Estimated by a model fitted to DFT

InGaO3(11-20)/BaO2(001) junction | estimated r2SCAN+rVV10 | W_sep 0.7 J m-2
ThTe(110)/V(110) junction | estimated r2SCAN+rVV10 | W_sep 2.7 J m-2